Estimates for ideal, clean interfaces

[estimated r2SCAN+rVV10] C(0001) (P6_3/mmc)/TbZn(100) (Pm-3m) interface: work of separation per unit area = 1.5 J/m2
[estimated r2SCAN+rVV10] Pm-3m TmMg(100) on I41/a SrWO4(001) (remark: this method failed a lab check: work of separation): work of separation per unit area = 2.3 J/m2